Surrogate-model predictions

Within estimated HSE06, a niobium–boron defect pair (NbHf–BHf) in ferroelectric orthorhombic HfO₂ (remark: shallow levels aren't counted) is found to have a trap level E_t − E_v (3-/2-) of 5.35 eV.